Predictions of a model fitted to DFT

ML-DFT (r2SCAN) gives CaMgB14 in #26 a largest longitudinal g of 14 mV m/N.